Estimated by a model fitted to DFT

film of Pm-3m PdCu3(100) on Fm-3m Rb2SnCl6(111) by ML-r2SCAN+rVV10 (remark: this method failed a lab check: work of separation) => work of separation 1.04 J/m²
Fd-3m YNi2(110) on P63/mmc Re(0001) by ML-r2SCAN+rVV10 => work of separation 4.24 J/m²
P63/mmc ZrNi3(0001) on P-3m1 PtTe2(0001) by ML-r2SCAN+rVV10 => work of separation 1.99 J/m²
film of I4/mcm Mo5Ge3(100) on I4/mcm Co2B(101) by ML-r2SCAN+rVV10 => work of separation 3.02 J/m²
Li(110)–Ta-terminated 211 MAX-type Ta2AlC(0001) interface by ML-r2SCAN+rVV10 (remark: this method has passed no lab check, and failed one on pairs that react) => work of separation 2.31 J/m²
film of Fm-3m GeTe(100) on Pnnm RuP2(101) by ML-r2SCAN+rVV10 => work of separation 1.65 J/m²
film of Im-3m Ta(110) on Ccce AuSn4(110) by ML-r2SCAN+rVV10 => work of separation 2.87 J/m²
film of P6_3/mmc Cr2AlC(0001) on I4/mcm Mo5Ge3(101) by ML-r2SCAN+rVV10 => work of separation 4.97 J/m²
film of C2 Ni5Ge3(100) on Pm-3m SrTl(110) by ML-r2SCAN+rVV10 => work of separation 2.23 J/m²
film of Pbam Ti9Se2(010) on I4/mcm Mo5Si3(100) by ML-r2SCAN+rVV10 => work of separation 3.21 J/m²
film of Pm-3m Ti3AlN(100) on P6_3/mmc Hf(10-11) by ML-r2SCAN+rVV10 => work of separation 3.77 J/m²
film of Pm-3m Ti3InN(111) on Pnma Nb2C(201) by ML-r2SCAN+rVV10 => work of separation 4.22 J/m²
Pm-3m LuMg(100) on P63/mmc Ho(10-10) by ML-r2SCAN+rVV10 => work of separation 2.32 J/m²
film of Fd-3m Ca2Ta2O7(100) on I4/mmm Na4OI2(001) by ML-r2SCAN+rVV10 => work of separation 0.46 J/m²
film of P6_3/m PrBr3(11-20) on P6_3mc BeO(10-10) by ML-r2SCAN+rVV10 => work of separation 0.21 J/m²
film of P6_3mc BeO(10-10) on Pnnm CaBr2(100) by ML-r2SCAN+rVV10 => work of separation 0.58 J/m²
Cmcm SrSn(111) on P4/mmm CoPt(100) by ML-r2SCAN+rVV10 => work of separation 2.63 J/m²
film of Fd-3m ScNi2(111) on P4/mmm CoPt(001) by ML-r2SCAN+rVV10 => work of separation 4.45 J/m²
film of P6_3/mmc Cd(10-10) on R-3m PtCoO2(0001) by ML-r2SCAN+rVV10 => work of separation 3.76 J/m²
film of Cmcm ZrSi2(021) on P4/nmm TaMoN(001) by ML-r2SCAN+rVV10 => work of separation 1.6 J/m²
film of I4/mcm Mo2B(211) on Fm-3m Th(100) by ML-r2SCAN+rVV10 => work of separation 3.48 J/m²
film of Fm-3m AcH2(111) on P4/mmm PdHg(110) by ML-r2SCAN+rVV10 => work of separation 1.98 J/m²
film of Fddd TiSi2(111) on I4/mmm HfH2(101) by ML-r2SCAN+rVV10 => work of separation 2.26 J/m²
film of I-4 Ti3Ge(101) on R-3 ZnSnF6(01-12) by ML-r2SCAN+rVV10 (remark: this method failed a lab check: work of separation) => work of separation 3.64 J/m²